## TlIr2 in P6_3/mmc, (11-22) face
ML-DFT (r2SCAN) results
work function: 4.48 eV

## C13H16O3 in P-3
ML-r²SCAN, quasi-harmonic to first order results
mean linear thermal expansion at 300 K by r2SCAN: 25.9 10⁻⁶/K

## CsK2Ho(PO4)2 in C2/m
ML-DFT (r2SCAN) results
hole mass: 7.8 m_e

## amorphous Al43La27N18Zr12 oxide
ML-DFT (r2SCAN) results
remark: a learned potential made the glass
static dielectric constant: 15.6

## interface of barium titanate with LaxBi1−xScO3 (x = 0.5), strained to AgSbO3 (001)
an ML model of a dielectric-dependent hybrid + SOC results
remark: this method failed a lab check
hole barrier from the first layer into the second: -0.76 eV

## interface between crystalline PbTaC2 and a-ZrO2, interfacial oxygen 4.5 nm⁻²
ML-DFT (r2SCAN) results
remark: a learned potential made the glass
unrelaxed work of separation: 2.87 J/m²

## a-SiO2/(La,C)Ox/a-HfO2 (La:C = 75:25 in the interlayer)
ML-DFT (r2SCAN) results
remark: a learned potential made the glass; this method failed a lab check; the HfO2 is largely crystalline
threshold shift: -0.615 V

## TiRhBi3 in Cmmm, (150) face
ML-DFT (r2SCAN) results
adsorption energy of O by r2SCAN: -0.87 eV

## LiNH2 in C2
ML-hybrid DFT (HSE06) results
predicted band gap: 4.44 eV

## 1L-ZrS3 contacted by zinc(10-10)
ML-r²SCAN+rVV10 with HSE06 band edges results
remark: this method failed a lab check
electron barrier: 0.10 eV

## SrW2O6 in C2/m
ML-r²SCAN+U results
mean electron mass: 4.8 m_e

## Al0.125Ga0.875As0.5625P0.4375/Si0.4375Ge0.5625 on Ge(001)
ML-HSE06 + SOC results
remark: this method failed a lab check
electron barrier from the first layer into the second: -0.39 eV

## 1L-BiOBr contacted by arsenic(0001)
ML-r²SCAN+rVV10 with HSE06 band edges results
remark: this method failed a lab check
electron barrier: -0.14 eV

## Te3IrRh2Se in Fmmm
ML-hybrid DFT (HSE06) results
predicted band gap: 0.00 eV

## Y2In4S9 in P21/m, Y and In on each other's sites, charge: 0
ML-r²SCAN+rVV10 results
energy to exchange two nearby atoms: 0.52 eV

## LaAgBeS3 in P2_1/m, at T = 300 K
ML-DFT (r2SCAN) results
isotopically pure lattice thermal conductivity: 1.19 W/(m K)

## interface of barium titanate with KxAg1−xTaO3 (x = 0.5), strained to SrHf0.75Ti0.25O3 (001)
an ML model of a dielectric-dependent hybrid + SOC results
remark: this method failed a lab check
hole barrier from the first layer into the second: 0.12 eV

## amorphous As–Sb–Se–S (30 at.% As, 36 at.% Sb, 9 at.% Se and 25 at.% S)
ML-r²SCAN+D3 results
remark: a learned potential made the glass
formation energy: -0.03 eV/atom

## δ-VO(PO4), at T = 300 K
ML-DFT (r2SCAN) results
isotopically pure lattice thermal conductivity: 6.6 W/(m K)

## In3AgB6As2S11 in Cmm2
ML-DFT (r2SCAN) results
shear modulus: 39.2 GPa

## amorphous YTaSiLaOx (Y:Ta:Si:La = 31:30:23:16)
an ML model of a learned potential results
density: 5.70 g/cm³

## lithium iodide (110) on dysprosium chloride (001)
ML-r²SCAN+rVV10 with HSE06 band edges results
remark: 4f levels left out
valence offset (film less substrate): 2.54 eV

## K2NaBr3O9 in R-3c
ML-DFT (r2SCAN) results
remark: without LO-TO splitting
top optical phonon: 847 cm-1

## La3Sc4InPd14 in P4/mmm
ML-DFT (r2SCAN) results
energy of formation: -0.88 eV/atom